Machine-learning estimates, not calculations

Crystal & Method & Remark & Work of separation [J/m^2] \\
\hline
Fm$\bar{3}$m nickel (100)/Fm$\bar{3}$m vanadium nitride (100) & ML-predicted r²SCAN+rVV10 & - & 2.91 \\
Fm$\bar{3}$m nickel disilicide (110)/P6$_3$/mmc carbon (0001) & ML-predicted r²SCAN+rVV10 & - & 0.35 \\
Fm-3m HfN(100) on C2/c Pd5B2(201) & ML-predicted r²SCAN+rVV10 & - & 3 \\
Cmcm YGe$_3$ (010)/F$\bar{4}$3m beryllium telluride (100) & ML-predicted r²SCAN+rVV10 & this method failed a lab check: work of separation & 1.97 \\
P4/mmm CoPt (100)/P6/mmm NbAu$_2$ (10$\bar{1}$1) & ML-predicted r²SCAN+rVV10 & - & 4.17 \\
P4/mmm K2PtCl4(100) on P-3m1 La2O2Se(0001) & ML-predicted r²SCAN+rVV10 & - & 0.34 \\
Fd$\bar{3}$m LaNi$_2$ (100)/Pm$\bar{3}$n Mo$_3$Ge (100) & ML-predicted r²SCAN+rVV10 & - & 3.89 \\
Au(001) on Ti5Si3(10−10) (Mn5Si3 structure) & ML-predicted r²SCAN+rVV10 & this method has passed no lab check, and failed one on pairs that react & 3.24 \\